Machine-learning estimates, not calculations

Calculations on a Co interstitial next to an O interstitial in B1 MgO with ML-HSE06 yield a pair binding energy (Co_i(0) + O_i(-2) → Co_i–O_i(-2)) of 0.67 eV.

Calculations on Co(i) in the +2 charge state in hafnon, HfSiO4 with estimated r2SCAN yield an activation energy for migration of 0.51 eV.

With ML-estimated HSE06, we obtain for Be at a site normally held by Ga as a nearest neighbour of the Co interstitial in monoclinic Ga2O3 an energy lowering upon pairing, Be_Ga(-1) + Co_i(+2) → Be_Ga–Co_i(+1) of 1.63 eV.

Calculations on the Ca_La-N_O pair in hexagonal La2O3 with surrogate HSE06 yield an energy released by the reaction Ca_La(-1) + N_O(+2) → Ca_La–N_O(+1) of 0.67 eV.

Calculations on the C_O–V_O complex carrying total charge -2 in GeO2 (space group P3121) (α-quartz) with ML-HSE06 yield a rate-limiting migration barrier of 3.7 eV.

Calculations on a nearest-neighbor pair of Re on the Hf site and a Ba atom occupying a Hf site in baddeleyite-type HfO2 with ML-HSE06 yield a reaction energy gain for Ba_Hf(-1) + Re_Hf(+3) → Ba_Hf–Re_Hf(+2) of 1 eV.

Calculations on the Hf_Ga-N_i complex in wurtzite GaN (space group P63mc) with ML-estimated HSE06 (remark: shallow levels aren't counted) yield a thermodynamic charge transition level (+1/0) from the valence band of 1.7 eV.

Calculations on Be on Si's site next to Ge on Si's site in β-Si3N4 (space group P63/m) with estimated HSE06 (remark: shallow levels aren't counted) yield an energy of the -1/-2 transition below the conduction band bottom of 4.27 eV.

Calculations on rhenium substituting for cerium beside a germanium atom occupying a cerium site in ceria (CeO2) (space group Fm-3m) with ML-estimated HSE06 (remark: shallow levels aren't counted) yield a (+4/+3) level measured from the valence band maximum of 0.27 eV.

With ML-estimated HSE06, we obtain for a complex of Ca at a Sn site and Zn at a Sn site in rutile SnO2 a pair binding energy (Ca_Sn(-1) + Zn_Sn(0) → Ca_Sn–Zn_Sn(-1)) of 1.39 eV.

With ML-HSE06, we obtain for Ga on Hf's site next to Si on Zr's site in Hf0.5Zr0.5O2 in hafnia's polar orthorhombic form, with Hf and Zr in alternate (001) planes a stabilization energy of the pair in Ga_Hf(-1) + Si_Zr(-2) → Ga_Hf–Si_Zr(-3) of 0.18 eV.

With surrogate HSE06, we obtain for the first-neighbour pair formed by substitutional Li on the Be site and a single P atom replacing O in wurtzite BeO a pair binding energy (Li_Be(-1) + P_O(+3) → Li_Be–P_O(+2)) of 3.31 eV.